Estimated by a model fitted to DFT

At the surrogate r²SCAN+rVV10 level, a film of cubic Cu₃Au (110) on hexagonal GaN (112̄0) (remark: this method failed a lab check: work of separation) shows a W_sep of 1.8 J m-2.
At the surrogate r²SCAN+rVV10 level, a film of orthorhombic Cu₂CdGeS₄ (110) on hexagonal ZnO (101̄0) shows a W_sep of 0.6 J m-2.
At the surrogate r²SCAN+rVV10 level, a film of cubic Sc₃InN (100) on orthorhombic Pd₃S (001) shows a W_sep of 3.4 J m-2.
According to surrogate r²SCAN+rVV10, a film of fcc Rh (111) on orthorhombic SrSi₆N₈ (010) (remark: this method failed a lab check: work of separation) has a W_sep of 3 J m-2.
According to surrogate r²SCAN+rVV10, CuPd(110) on GaN(11−20) (wurtzite structure) (remark: this method failed its lab check) has a W_sep of 2 J m-2.
At the surrogate r²SCAN+rVV10 level, a film of orthorhombic Cu₂SnTe₃ (010) on cubic Rb₂PbCl₆ (110) (remark: this method failed a lab check: work of separation) shows a W_sep of 0.5 J m-2.
At the surrogate r²SCAN+rVV10 level, La (111) deposited on Ti-terminated Ti₂AlC (0001) (211 MAX type) (remark: this method has passed no lab check, and failed one on pairs that react) shows a W_sep of 2.8 J m-2.
According to surrogate r²SCAN+rVV10, a film of 1:2 ordered perovskite Ba₃MgNb₂O₉ (112̄0) on cubic CsCl (110) has a W_sep of 0.8 J m-2.
According to surrogate r²SCAN+rVV10, a film of kesterite Cu₂ZnSnS₄ (100) on cubic AlP (100) has a W_sep of 3.2 J m-2.
According to surrogate r²SCAN+rVV10, a film of monoclinic HfTe₃ (001) on rhombohedral KSmS₂ (101̄4) (remark: this method failed a lab check: work of separation) has a W_sep of 0.4 J m-2.
At the surrogate r²SCAN+rVV10 level, a film of tetragonal TiAl (001) on cubic LaH₂ (110) shows a W_sep of 1.7 J m-2.
According to surrogate r²SCAN+rVV10, Cmcm CaAg(001) on I4/m Nb5Te4(100) has a W_sep of 0.8 J m-2.